All results below come from a machine-learned surrogate that estimates what the named method would give; none is a calculation or measurement. Some random noise has been added.

Checked the ML-HSE06 defect binding energy (pair and separate parts all uncharged, positive means bound) for substitutional Co on the Ge site immediately neighbouring Cu substituting for Si in SiGe and got about 0.6 eV.
The ML-r2SCAN result for the bulk-to-interface segregation energy of one Pt atom in an interstitial position located at the Si(001)/amorphous Sc0.8Y0.2O1.5 boundary (remark: an idealized interface; a learned potential made the glass) is -1.10 eV.
The work of separation (relaxed, with the impurity staying on whichever surface gives the lower energy) for the interface between V(110) and orthorhombic perovskite-type LaInO3(100) containing N at an areal density of 7.4 nm^-2 (remark: not checked against measurements), according to ML-r2SCAN, is 1.5 J/m².
For the Sb/Si(111) interface with C at a site normally held by Si (remark: an idealized interface), the segregation energy (minimum dopant energy over interface sites minus its energy within the semiconductor) expected from ML-r2SCAN is 0.0 eV.
The ML-r2SCAN+rVV10 prediction for the relaxed interfacial work of separation of the K(110)/TaN-ended TaN(10-11) (tungsten carbide structure) junction incorporating F at 2.67 monolayer coverage (remark: this method has passed no lab check, and failed one on pairs that react) is about 0.5 J/m².
